Formula & Space group & Theory & Density of states at the Fermi level [per eV per atom] \\
\hline
La2Rh3SnGe4 & P-4m2 & ML-r²SCAN & 0.483 \\
TaPdIrGa & P2$_{1}$/m & ML-r²SCAN & 0.414 \\
Sc29Ta8Ag38Al5 & P4/mmm & ML-r²SCAN & 0.599 \\
Ca12Zn6Al & Im-3 & ML-r²SCAN & 0.73 \\
Sr$_{2}$V$_{4}$Ag$_{3}$Pd$_{4}$Au$_{3}$O$_{24}$ & P2/m & ML-r²SCAN & 0.141 \\
Sc$_{2}$CuAu$_{2}$Zn$_{3}$ & P-4m2 & ML-r²SCAN & 0.455 \\
Sc3MnPd2 & Pmmm & ML-r²SCAN & 0.699 \\
Th$_{3}$Si$_{2}$ & I4/mcm & ML-r²SCAN & 0.79 \\